These calculated values have been blurred a little, so none is exact

We ran approximate HSE06 on In substituting for Si paired with a Fe interstitial in Si-I and found that its complex binding energy with E_F at the conduction band's bottom is 0.02 eV.

When the F-on-O substitution next to the Ba_Hf substitutional defect in baddeleyite-type HfO2 is calculated with approximate HSE06 (remark: the host may rearrange around Ba_Hf(0)), the E_B (neutral) is 4.86 eV.

When C on N's site next to S on N's site in wurtzite GaN (P63mc) is calculated with approximate HSE06, the binding energy of the +1 complex is 0.15 eV.

We ran approximate HSE06 on La on Zr's site next to N on O's site in zircon, ZrSiO4 (remark: La_Zr–N_O(+5) may not be converged; the host may rearrange around La_Zr–N_O(+5); N_O(+5) can rearrange into a lower defect; N_O(+5) may not be converged; the host may rearrange around N_O(+5)) and found that its binding energy of the pair in charge state +5 is 0.85 eV.

We ran approximate HSE06 on the P_Si-Si_Hf pair in zircon-type HfSiO4 (remark: P_Si–Si_Hf(-5) can rearrange into a lower defect; P_Si–Si_Hf(-5) may not be converged; some electrons of P_Si(-3) may be the host's own) and found that its association energy for P_Si(-3) + Si_Hf(-2) → P_Si–Si_Hf(-5) is 1.05 eV.

We ran approximate HSE06 on a Ga atom occupying a Zn site paired with a Sn atom occupying a Ga site in crystalline InGaZnO4, with Ga and Zn ordered in rows and found that its binding energy with pair and constituents neutral is -0.42 eV.

When Sc substituting for Zr and the Mg_Zr substitutional defect side by side in monoclinic ZrO2 is calculated with approximate HSE06, the binding energy (positive if they attract) (Mg_Zr(-2) + Sc_Zr(-1) → Mg_Zr–Sc_Zr(-3)) is -0.19 eV.

We ran approximate HSE06 on substitutional Zn on the Cu sublattice next to a H_i interstitial in Cu2O (Pn-3m) (remark: the host may rearrange around H_i(-1)) and found that its complex binding energy with E_F at the conduction band's bottom is 0.81 eV.

We ran approximate HSE06 on a single S atom replacing O adjacent to C occupying one O site in monoclinic Ga2O3 (remark: C_O–S_O(+6) may not be converged; the host may rearrange around C_O–S_O(+6)) and found that its energy lowering upon pairing, C_O(+4) + S_O(+2) → C_O–S_O(+6) is -1.15 eV.

We ran approximate HSE06 on the Al_La-F_O complex in A-La2O3 and found that its reaction energy gain for Al_La(-1) + F_O(+1) → Al_La–F_O(0) is 0.18 eV.

We ran approximate HSE06 on a nearest-neighbor pair of strontium in place of one hafnium atom and a N_O substitution in HfZrO4 (Pc) (an ordered alloy) and found that its binding energy at E_F = the conduction band's bottom is -0.68 eV.

We ran approximate HSE06 on Li at a site normally held by Al adjacent to substitutional B on the Al site in wurtzite AlN and found that its neutral-state association energy is 0.43 eV.